A fitted model's guesses for real and hypothetical materials (not first-principles results)

Calculations on Na2O3(011) (Pnma) with ML-r²SCAN yield an ionization energy of 3.35 eV.